Estimates, from a fitted model

Columns: ML-estimated lattice constant a [Å]; ML-estimated characteristic Debye temperature [kelvin]; ML-estimated room-temperature thermal conductivity [W/(m K)]
Ho-Pb-Co compound Ho$_3$Pb$_2$Co$_6$ [Im-3m, No. 229] is 7.35 260 3.56
Ba3SmRhO6 [R-3c] is 10.17 330 1.21
Rb6HfBeF12 [I41/amd] is 8.71 240 0.92
La-Mg-Cu compound La$_4$MgCu [F-43m, No. 216] is 12.05 170 1.66
NaCsBaF6 [Fd-3m] is 7.86 210 1.06
SrMn$_{1.8}$Ni$_{0.2}$As$_2$ (strontium manganese nickel arsenide) [I4/mmm, No. 139] is 4.152 260 2.87
CsEr$_6$NI$_{12}$ [R-3, No. 148] is 12.44 120 0.460
Mg2B10O17 [Fd-3m] is 8.06 1100 19.6